Output of a DFT surrogate for materials that may not exist (not calculations):

We ran ML-r2SCAN on Ba25Sr10Sc2TeO37 (No. 221) and found that its shear modulus is 41.7 GPa.
When PaPt5As(111) surface (No. 123) is calculated with ML-r2SCAN, the surface energy is 1.09 J/m².
We ran ML-GW (G₀W₀@r2SCAN) on Sr3B2AsP16 (No. 2) and found that its predicted band gap is 1.51 eV.
When amorphous Sn0.53Si0.47O0.92N0.72 is calculated with ML-r2SCAN+rVV10 (remark: a learned potential made the glass), the formation energy is -1.50 eV/atom.
We ran ML-r2SCAN+rVV10 with HSE06 band edges on La(111) on a Mg-terminated KMgF3(001) substrate and found that its electron barrier is 2.64 eV.
When SrNiMo (No. 62) is calculated with ML-r2SCAN, the formation energy is 0.22 eV per atom.
When HfRuBi (No. 216) is calculated with ML-r2SCAN, the phonon-limited resistivity at 300 K is 51 μΩ cm.
We ran ML-r2SCAN on the (-121) surface of La5NSe4 (P-1) and found that its work function is 2.21 eV.